Estimated by a model fitted to DFT

ML-predicted r2SCAN+rVV10 predicts that a monoclinic MoO₂ (010)/AlB2-type YSi₂ (101̄1) junction has a separation work of 1.65 J/m².

ML-predicted r2SCAN+rVV10 predicts that Pbcn W2C(010) on R-3m B(01-12) (remark: this method failed a lab check: work of separation) has a separation work of 4.73 J/m².

ML-predicted r2SCAN+rVV10 gives a B2 YAg (110)/rhombohedral RbDyO₂ (0001) junction (remark: this method failed a lab check: work of separation) a separation work of 0.28 J/m².

ML-predicted r2SCAN+rVV10 predicts that an orthorhombic Cr₃C₂ (001)/stannite Cu₂CdGeTe₄ (001) junction (remark: this method failed a lab check: work of separation) has a separation work of 2.13 J/m².

ML-predicted r2SCAN+rVV10 predicts that a hexagonal MoC (101̄0)/rutile IrO₂ (110) junction has a separation work of 2.7 J/m².

ML-predicted r2SCAN+rVV10 gives Pnma Cr3C(001) on Pmc21 AlGaN2(110) [wurtzite (10-10)] (remark: this method failed a lab check: work of separation) a separation work of 3.95 J/m².

ML-predicted r2SCAN+rVV10 predicts that a film of Al₃Sc (111) on tugarinovite-structured WO₂ (111) (remark: this method has passed no lab check, and failed one on pairs that react) has an ideal work of separation (W_sep) of 1.88 J/m².

ML-predicted r2SCAN+rVV10 predicts that a trigonal La₂O₃ (0001)/cubic AgBr (110) junction has a separation work of 0.76 J/m².

ML-predicted r2SCAN+rVV10 predicts that a monoclinic CuAl (001)/SnSe (100) (Pnma) junction (remark: this method failed a lab check: work of separation) has a separation work of 1.13 J/m².

ML-predicted r2SCAN+rVV10 predicts that an orthorhombic Fe₃C (010)/rhombohedral Bi₂Te₃ (0001) junction (remark: this method failed a lab check: work of separation) has a separation work of 1.86 J/m².

ML-predicted r2SCAN+rVV10 gives I4/mcm W5Si3(110) on Pmmn Cu3Al(100) a separation work of 3.67 J/m².

ML-predicted r2SCAN+rVV10 gives a tetragonal Nb₅Te₄ (110)/tetragonal Zr₃GeO₈ (101) junction (remark: this method failed a lab check: work of separation) a separation work of 1.15 J/m².

ML-predicted r2SCAN+rVV10 predicts that a film of W (110) on wurtzite-structured GaN (101̄0) (remark: this method failed its lab check) has an ideal work of separation (W_sep) of 3.35 J/m².

ML-predicted r2SCAN+rVV10 predicts that a trigonal TiTe₂ (0001)/hexagonal MoN (112̄0) junction has a separation work of 1.24 J/m².

ML-predicted r2SCAN+rVV10 predicts that a tetragonal FeNi (100)/rock-salt LiF (100) junction (remark: this method failed a lab check: work of separation) has a separation work of 0.48 J/m².

ML-predicted r2SCAN+rVV10 gives a fcc Cu (100)/hexagonal Sr₃GaN₃ (0001) junction (remark: this method failed a lab check: work of separation) a separation work of 1.5 J/m².

ML-predicted r2SCAN+rVV10 predicts that Im-3m Mo(110) on C2/m In2Ge2O7(010) (remark: this method failed a lab check: work of separation) has a separation work of 2.33 J/m².

ML-predicted r2SCAN+rVV10 gives a cubic TaC (100)/hexagonal BeO (101̄0) junction (remark: this method failed a lab check: work of separation) a separation work of 0.76 J/m².

ML-predicted r2SCAN+rVV10 predicts that a trigonal SiTe₂ (0001)/orthorhombic TiGe₂ (010) junction has a separation work of 1.07 J/m².

ML-predicted r2SCAN+rVV10 gives a rhombohedral RbSmO₂ (101̄4)/monoclinic YTaO₄ (010) junction a separation work of 0.97 J/m².

ML-predicted r2SCAN+rVV10 predicts that F-43m SiC(100) on Pca21 PtGeSe(010) has a separation work of 2.77 J/m².

ML-predicted r2SCAN+rVV10 gives a hexagonal Cd (0001)/cubic Na₂S (110) junction (remark: this method failed a lab check: work of separation) a separation work of 0.5 J/m².

ML-predicted r2SCAN+rVV10 predicts that a cubic LaCd (110)/hexagonal MoN (101̄1) junction has a separation work of 2.67 J/m².

ML-predicted r2SCAN+rVV10 predicts that a delafossite PtCoO₂ (011̄2)/tetragonal TiAl (101) junction has a separation work of 3.62 J/m².